Crystal, Symmetry, Functional, Remark, Result
Ga1 Sc2 Zn2, "Cmmm, No. 65", ML-r²SCAN, -, plasma frequency 4.52 eV
Ag5 Mo2 O30 Ta5 W3, "P6_3/mmc, No. 194", ML-r2SCAN+rVV10, -, formation energy -2.21 eV per atom
"amorphous Co–Mo–Cr–Sc (46 at.% Co, 25 at.% Mo, 17 at.% Cr and 12 at.% Sc)", -, ML-r²SCAN, a learned potential made the glass, density 7.90 g/cm³
amorphous Si72B20Sr8 oxide, -, ML-r2SCAN+rVV10, a learned potential made the glass, Young's modulus 54 GPa